ML-DFT (r2SCAN) gives the SiGe(001)/YGe interface a γ_int of 0.75 J/m^2. ML-DFT (r2SCAN) predicts that melilite-type Na2O7V2Zn has a bulk modulus of 45.0 GPa.